Na2TlAlS4 (I-4) was studied in ML-DFT-r2SCAN, where its electron mass (in the ab plane) equals 0.45 m_e.
Pd3 Se8 Ta2 (Pbam) was studied in ML-DFT-r2SCAN, where its elastic constant (C66) equals 17.2 GPa.